Machine-learning estimates, not calculations

Formula & Theory & Remark & Work of separation [J/m²] \\
\hline
cubic Ag$_{3}$PO$_{4}$(110)/tetragonal SrS$_{2}$(112) stack & ML-estimated r2SCAN+rVV10 & - & 1.3 \\
Pm-3m RuAl(100) on Pbam Ti9Se2(010) & ML-estimated r2SCAN+rVV10 & - & 4.8 \\
hexagonal YCo$_{5}$(10$\bar{1}$0)/cubic V(100) stack & ML-estimated r2SCAN+rVV10 & - & 5.3 \\
cubic TbMg(100)/orthorhombic BaTiO$_{3}$(100) stack & ML-estimated r2SCAN+rVV10 & this method failed a lab check: work of separation & 2.8 \\
cubic LaH$_{2}$(111)/cubic Mg$_{2}$Si(111) stack & ML-estimated r2SCAN+rVV10 & this method failed a lab check: work of separation & 1 \\
Pm-3m TmIn3(100) on Pa-3 PdSb2(100) & ML-estimated r2SCAN+rVV10 & - & 1.7 \\
tetragonal CdGeAs$_{2}$(110)/cubic Li$_{3}$NbO$_{4}$(110) stack & ML-estimated r2SCAN+rVV10 & - & 0.6 \\
Ba(110) in contact with TiO$_{2}$(110) (brookite structure) & ML-estimated r2SCAN+rVV10 & this method failed a lab check: a work of adhesion's change between two substrates & 2 \\
hexagonal NbN(10$\bar{1}$2)/cubic AlAs(110) stack & ML-estimated r2SCAN+rVV10 & this method failed a lab check: work of separation & 3 \\
tetragonal Ba$_{3}$SiO$_{5}$(001)/cubic MgTe$_{2}$(100) stack & ML-estimated r2SCAN+rVV10 & - & 1 \\
monoclinic Co$_{2}$Al$_{9}$(101)/tetragonal ZrO$_{2}$(101) stack & ML-estimated r2SCAN+rVV10 & this method failed a lab check: work of separation & 1.6 \\
hexagonal Be(0001)/cubic NdSe(100) stack & ML-estimated r2SCAN+rVV10 & - & 1.7 \\
cubic NiAl(110)/cubic FeCo(110) stack & ML-estimated r2SCAN+rVV10 & - & 4.3 \\
cubic CoSi$_{2}$(110)/orthorhombic YBO$_{3}$(100) stack & ML-estimated r2SCAN+rVV10 & this method failed a lab check: work of separation & 1.4 \\
hexagonal ZnO(0001)B/orthorhombic AgCd$_{2}$GaS$_{4}$(110) stack & ML-estimated r2SCAN+rVV10 & - & 1.1 \\
tetragonal CaHBr(001)/orthorhombic Sb$_{2}$S$_{3}$(100) stack & ML-estimated r2SCAN+rVV10 & - & 0.2 \\
orthorhombic BaAg$_{2}$(112)/tetragonal FePt(001) stack & ML-estimated r2SCAN+rVV10 & - & 2.2 \\
orthorhombic FeSe$_{2}$(001)/tetragonal ZrO$_{2}$(001) stack & ML-estimated r2SCAN+rVV10 & - & 0.9 \\
hexagonal NbSe$_{2}$(0001)/rhombohedral Ti$_{5}$Al$_{2}$C$_{3}$(0001) stack & ML-estimated r2SCAN+rVV10 & - & 3.2 \\
Os(0001) in contact with NiGe(011) (MnP type) & ML-estimated r2SCAN+rVV10 & this method has passed no lab check, and failed one on pairs that react & 3.1 \\
hexagonal Zr$_{2}$InN(0001)/cubic NdTe(100) stack & ML-estimated r2SCAN+rVV10 & - & 1.9 \\
cubic MgCu$_{2}$(111)/orthorhombic NiB(110) stack & ML-estimated r2SCAN+rVV10 & - & 3.1 \\
orthorhombic RuAs$_{2}$(001)/hexagonal AlN(0001)A stack & ML-estimated r2SCAN+rVV10 & - & 2.4 \\
Zr(0001) in contact with PbF$_{2}$(111) (fluorite type) & ML-estimated r2SCAN+rVV10 & this method failed a lab check: a work of adhesion's change between two substrates & 2.3 \\
cubic GaSb(110)/cubic Si(110) stack & ML-estimated r2SCAN+rVV10 & - & 1.6 \\
cubic Si(110)/cubic Xe(110) stack & ML-estimated r2SCAN+rVV10 & - & 0.2 \\
monoclinic As$_{2}$Te$_{3}$(001)/cubic SrMnO$_{3}$(100) stack & ML-estimated r2SCAN+rVV10 & - & 1 \\
tetragonal GeO$_{2}$(101)/cubic Rb$_{2}$Te(111) stack & ML-estimated r2SCAN+rVV10 & - & 0.3 \\
hexagonal LaZn$_{5}$(10$\bar{1}$0)/tetragonal MnPt(001) stack & ML-estimated r2SCAN+rVV10 & - & 3.3 \\
tetragonal MnGa(001)/cubic YPt$_{2}$(111) stack & ML-estimated r2SCAN+rVV10 & - & 3.7 \\
orthorhombic Y$_{3}$GaO$_{6}$(110)/tetragonal Bi$_{2}$O$_{2}$Te(112) stack & ML-estimated r2SCAN+rVV10 & - & 1.1 \\
cubic GaP(100)/cubic ZnSe(100) stack & ML-estimated r2SCAN+rVV10 & - & 2.1 \\